ML-r2SCAN+U gives Ba3FeVO7 in I4mm a phonon cutoff frequency of 791 cm⁻¹.

ML-optB86b-vdW gives LaPtN2 in Amm2 a density ρ of 10.0 g cm⁻³.